compound; space group; case; theory; remark; result
Ca₀.₅Pb₀.₅Zr₀.₅Ge₀.₅O₃/NaSbO₃ interface on PrScO₃(001); -; -; an ML model of a dielectric-dependent hybrid+SOC; this method failed a lab check; hole barrier from the first layer into the second 1.49 eV
amorphous Si35Ga11Se54; -; -; ML-r²SCAN+D3; a learned potential made the glass; formation energy -0.34 eV/atom
Ca₂Ir₂Cl; Immm, #71; (001) slab; ML-RPBE; -; adsorption energy of N by RPBE 1.00 eV
amorphous Si52Ta48 oxynitride with 39% N; -; -; ML-hybrid DFT (HSE06); a learned potential made the glass; predicted gap with tail states 3.21 eV
amorphous Si₀.₅N₀.₂H₀.₃ (mass density 2.284 g cm⁻³); -; -; ML-r²SCAN+rVV10; a learned potential made the glass; Young's modulus 102 GPa
Y₄Mn₂Sn₃BiSe₅; R3̄m, #166; -; ML-r²SCAN+rVV10; -; bulk modulus 55 GPa
Fe₄IrPd₄; P6₃/mmc, #194; (0001) slab; ML-DFT (r2SCAN); -; adsorption energy of O by r2SCAN 0.58 eV
In₂Sb₃B; P3̄m1, #164; (0001) slab; ML-DFT (r2SCAN); -; adsorption energy of OH by r2SCAN 0.18 eV